Calculated results with some random noise added

{"compound": "MgO", "space_group": "Fm-3m", "system": "Al on Mg's site next to a vacancy of Mg", "method": "approximate DFT-HSE06", "transition level ε(-/0) measured from the VBM [eV]": 0.98}
{"compound": "α-Al2O3", "space_group": "R-3c", "system": "Y on Al's site next to a vacancy of Al", "method": "approximate DFT-HSE06", "remark": "Y_Al–v_Al can rearrange into a lower defect", "transition level ε(3-/-) measured from the VBM [eV]": 2.29}
{"compound": "α-SnO", "system": "Ga dopant on a Sn site neighboring a N dopant on an O site", "method": "approximate DFT-HSE06", "transition level ε(2-/0) measured from the VBM [eV]": 0.76}
{"compound": "cubic Sc2O3", "space_group": "Ia-3", "system": "Mg on Sc's site next to a vacancy of Sc", "method": "approximate DFT-HSE06", "transition level ε(-/0) measured from the VBM [eV]": 0.93}
{"compound": "diamond-cubic Ge", "space_group": "Fd-3m", "system": "N on Ge's site next to Si on Ge's site", "method": "approximate DFT-HSE06", "transition level ε(0/+) measured from the VBM [eV]": -0.27}
{"compound": "cubic diamond (C)", "system": "single vacancy neighboring interstitial H", "method": "approximate DFT-HSE06", "transition level ε(-/0) measured from the VBM [eV]": 1.9}
{"compound": "CdTe", "system": "As dopant on a Te site neighboring a missing Cd atom", "method": "approximate DFT-HSE06", "remark": "As_Te–v_Cd(+2) can rearrange into a lower defect; the host may rearrange around As_Te–v_Cd(-1); As_Te–v_Cd can rearrange into a lower defect", "transition level ε(-/2+) measured from the VBM [eV]": 0.78}
{"compound": "h-BN", "space_group": "P63/mmc", "system": "C on B's site next to N on B's site", "method": "approximate DFT-HSE06", "remark": "some electrons of C_B–N_B(-2) may be the host's own", "transition level ε(2-/-) measured from the VBM [eV]": 4.92}
{"compound": "wurtzite AlN", "space_group": "P63mc", "system": "Ga on Al's site next to a vacancy of Al", "method": "approximate DFT-HSE06", "remark": "Ga_Al–v_Al can rearrange into a lower defect", "transition level ε(0/+) measured from the VBM [eV]": 1.18}
{"compound": "cubic Y2O3", "system": "F dopant on an O site neighboring a Zr dopant on an Y site", "method": "approximate DFT-HSE06", "transition level ε(-/0) measured from the VBM [eV]": 5.34}
{"compound": "HfZrO4", "space_group": "Pc", "system": "N dopant on an O site neighboring a W dopant on a Hf site, compositionally ordered alloy", "method": "approximate DFT-HSE06", "remark": "a level of N_O–W_Hf may be missing", "transition level ε(+/3+) measured from the VBM [eV]": 1.32}
{"compound": "bixbyite In2O3", "space_group": "Ia-3", "system": "Zr on In's site next to a vacancy of O", "method": "approximate DFT-HSE06", "transition level ε(2+/3+) measured from the VBM [eV]": 2.7}
{"compound": "beta-Si3N4", "space_group": "P63/m", "system": "Ti on Si's site next to a vacancy of Si", "method": "approximate DFT-HSE06", "remark": "Ti_Si–v_Si(0) can rearrange into a lower defect; the host may rearrange around Ti_Si–v_Si(0); the host may rearrange around Ti_Si–v_Si(-1); Ti_Si–v_Si can rearrange into a lower defect", "transition level ε(-/0) measured from the VBM [eV]": 1.63}
{"compound": "HfSiO4", "space_group": "I41/amd", "system": "N dopant on an O site neighboring a P dopant on a Si site", "method": "approximate DFT-HSE06", "transition level ε(0/+) measured from the VBM [eV]": 1.72}
{"compound": "wurtzite BeO", "space_group": "P63mc", "system": "Li on Be's site next to a vacancy of O", "method": "approximate DFT-HSE06", "transition level ε(0/+) measured from the VBM [eV]": 4.25}
{"compound": "rutile GeO2", "space_group": "P42/mnm", "system": "F dopant on an O site neighboring a missing O atom", "method": "approximate DFT-HSE06", "transition level ε(+/3+) measured from the VBM [eV]": 2.53}